Every entry in this file is a machine-learned estimate of what the listed functional would return, not a calculated or measured result. Some random noise has been added.

The separation energy per unit area (after relaxation, impurity kept on the side that minimizes the energy) for a layer of Al (001) on a substrate of MoSi2 (001) with H at an areal density of 4.3 nm^-2 sandwiched between them (remark: not checked against measurements), according to estimated r2SCAN meta-GGA, is 1.6 J/m^2.
Property: work of separation (relaxed, with the impurity staying on whichever surface gives the lower energy); system: Cu (111) in contact with Ti-terminated Ti2SC (0001) across an interface containing 2/3 ML of Cl (remark: not checked against measurements); estimated r2SCAN meta-GGA value: 0.4 J/m^2.
Based on estimated r2SCAN meta-GGA, the interfacial work of separation for the W (110)/ThO2 (111) junction incorporating O impurities at 5.5e14 cm⁻² (remark: not checked against measurements) is estimated at 0.7 J/m^2.
Within estimated r2SCAN meta-GGA, the relaxed work of separation for the Tl (0001)-on-MgF2 (101) interface carrying 3.0 Si atoms per square nanometre (remark: not checked against measurements) comes to about 0.3 J/m^2.
Q: What is the estimated r2SCAN meta-GGA work of adhesion (energy per area to part the interface into relaxed surfaces, leaving the impurity where the energy is lower) for the Ga (010)/MgF2 (100) interface with H at 1.36 monolayer coverage (remark: not checked against measurements)? A: 0.0 J/m^2.
The estimated r2SCAN meta-GGA prediction for the work of adhesion (energy per area to part the interface into relaxed surfaces, leaving the impurity where the energy is lower) of Sn (100) in contact with W-terminated WC (0001) across an interface containing 0.20 ML of Cr (remark: not checked against measurements) is 2.8 J/m^2.
The estimated r2SCAN meta-GGA result for the relaxed separation work of Ag (111) bonded to W-terminated WC (0001) with 1 ML of Cl in between (remark: not checked against measurements) is 1.16 J/m^2.
Note on SrF2 (111) covered first with Cl impurities at 5.6e14 cm⁻² and then with Na (110) (remark: not checked against measurements): work of separation after relaxation with estimated r2SCAN meta-GGA is about 0.4 J/m^2.
[estimated r2SCAN+rVV10] The work of adhesion (energy per area to part the interface into relaxed surfaces, leaving the impurity where the energy is lower) for Nb (110) deposited over 13.7 N atoms per square nanometre on TiAl-terminated Ti3AlN (111) (remark: this method has passed no lab check, and failed one on pairs that react) is about 4.5 J/m^2.
Entry for the Os (0001)/rutile-type GeO2 (110) stack with a sheet density of 7.0e14 B atoms per cm² between the layers (remark: this method failed a lab check: a work of adhesion's change between two substrates): estimated r2SCAN+rVV10 impurity-modified work of separation = 2.0 J/m^2.
Result for Pd (001) on baddeleyite-type HfO2 (111) with 1.2e15 atoms/cm² of F trapped beneath the film (remark: not checked against measurements), estimated r2SCAN meta-GGA level, interfacial work of separation: 1.3 J/m^2.
Next is Ru (0001) bonded to baddeleyite-type HfO2 (111) with C at 0.81 monolayer coverage in between (remark: not checked against measurements), where estimated r2SCAN meta-GGA puts the relaxed work of separation (impurity left on the energetically preferred surface) at about 0.27 J/m^2.
Estimated r2SCAN meta-GGA predicts the work of separation (relaxed separated slabs minus the joined interface, per unit area, with the impurity on its preferred side) for the interface between Pt (001) and O-terminated PdCoO2 (0001) containing 1.3e15 atoms/cm² of C (remark: not checked against measurements) to be 1.26 J/m^2.
Property: film-substrate work of separation (including relaxation, with the impurity remaining on the surface where it is more stable); system: Rh (111) on tetragonal zirconia-type HfO2 (001) with 7.9e14 B atoms per square centimetre trapped beneath the film (remark: this method failed a lab check: a work of adhesion's change between two substrates); estimated r2SCAN+rVV10 value: 2.2 J/m^2.
For the Na (110)/baddeleyite-type ZrO2 (111) boundary decorated with N at 11.1 atoms per nm² (remark: not checked against measurements), the estimated r2SCAN meta-GGA relaxed separation work (lower of the values for leaving the impurity on the film or on the substrate) is 0.32 J/m^2.
The estimated r2SCAN meta-GGA number for the work of separation after relaxation of Ni (111) on LiTaO3 (11-20) with 4.9e14 atoms/cm² of S between them (remark: not checked against measurements) is 0.21 J/m^2.
If you need the interfacial work of separation (both surfaces relaxed, impurity retained by the one that binds it more strongly) for the interface between Au (111) and NbSi2 (11-21) containing 0.38 ML of H (remark: this method has passed no lab check, and failed one on pairs that react), estimated r2SCAN+rVV10 gives 2.0 J/m^2.
As for the Sr (001)/YSi (010) interface after the addition of S impurities at 1.3e15 cm⁻² (remark: not checked against measurements), the relaxed interfacial work of separation with estimated r2SCAN meta-GGA comes out at 0.01 J/m^2.
